Task: estimate the ML-r²SCAN result for trigonal Cu2 Rh3 Te1 in #164.
Answer: compression modulus 189 GPa